- a-HfO₂ with an Ir₃Zn metal gate, with 7 O/nm² at the interface: ML-r2SCAN (remark: a learned potential made the glass; this method failed a lab check) eWF 5.50 eV
- a-ZrO₂ with a MoPb metal gate, with 4.5 O/nm² at the interface: ML-r2SCAN (remark: a learned potential made the glass; this method failed a lab check) eWF 4.48 eV
- a-Al₂O₃ with a FeBa metal gate: ML-r2SCAN (remark: a learned potential made the glass; this method failed a lab check) eWF 3.29 eV
- a-ZrO₂ with a Sb₃Ta metal gate: ML-r2SCAN (remark: a learned potential made the glass; this method failed a lab check) eWF 4.58 eV
- a-Al₂O₃ with a crystalline W₃TiC₄ metal gate: ML-r2SCAN (remark: a learned potential made the glass; this method failed a lab check) eWF 4.18 eV
- a-Al₂O₃ with a largely disordered Zn₃Os metal gate, with 2 O/nm² at the interface: ML-r2SCAN (remark: a learned potential made the glass; this method failed a lab check) eWF 4.46 eV
- NiBe on amorphous HfO2 with 4.5 O/nm² between them: ML-r2SCAN (remark: a learned potential made the glass; this method failed a lab check) eWF 4.20 eV
- a-HfO₂ with a crystalline La₃Tl metal gate: ML-r2SCAN (remark: a learned potential made the glass; this method failed a lab check) eWF 3.30 eV
- a-ZrO₂ with a W₃Re metal gate: ML-r2SCAN (remark: a learned potential made the glass; this method failed a lab check) eWF 4.08 eV
- Mg3Ba on amorphous Al2O3 with 7 O/nm² between them: ML-r2SCAN (remark: a learned potential made the glass; this method failed a lab check) eWF 3.21 eV
- a-SiO₂ with a Hf₃Y metal gate: ML-r2SCAN (remark: a learned potential made the glass; this method failed a lab check) eWF 3.34 eV
- a-Al₂O₃ with a CoPb metal gate: ML-r2SCAN (remark: a learned potential made the glass; this method failed a lab check) eWF 4.16 eV